Surrogate-model predictions

ML-estimated HSE06 gives Ca on Ga's site next to interstitial N in wurtzite GaN a binding energy for all-neutral constituents of 2.41 eV.